Estimates, from a fitted model

For each compound: ML-estimated static dielectric constant; ML-estimated polycrystalline shear modulus [GPa]; ML-estimated characteristic Debye temperature [kelvins]; ML-estimated ΔH_f [eV per atom]
PbSn0.7Ti0.3O3 = 328 52 325 -1.9
Ag2B2S5 = 7.8 10 196 -0.34
Li2MgTiS4 (space group Fm-3m, no. 225) = 27.5 33 419 -1.6
TbCdO3 (space group Pnma, no. 62) = 21.2 52 353 -2.6
Zn3Mo3WS3O21 = 9.5 20 291 -1.7
Gd2MgO4 = 20.0 76 441 -3.6
Mg3Fe4I6O24 = 10.9 31 325 -1.2
Si0.23Ge0.77 = 14.6 55 401 -0.04
Hg3H4Se2O11 = 10.1 14 203 -0.80
Ti0.6Zr0.4O2 = 46.0 90 620 -3.5
Na2ScHg3O4 = 12.5 22 220 -1.6
Na0.15Li0.85F = 8.1 42 636 -3.2
CsCeP4O12 = 6.6 27 363 -2.8
Ba4GdFe3O10 = 20.2 43 352 -2.7
CoTeWO6 = 14.3 35 318 -1.6
Y0.99Eu0.01OBr = 12.5 27 261 -3.3
NbInTiO6 = 34.8 80 540 -2.7
CuMgAs2O7 = 7.7 41 436 -1.7
AgLu(MoO4)2 = 12.4 30 292 -2.2
Ba2Ce0.016Ta0.05YNb0.95O6.032 (space group Fm-3m, no. 225) = 44.0 80 453 -3.4
RbCN3O6 = 4.75 9 230 -0.55
HfMgO3 = 16.1 100 529 -3.6
Zn0.26Mg0.74O = 11.6 110 767 -2.8
I4YO = 9.0 10 134 -1.4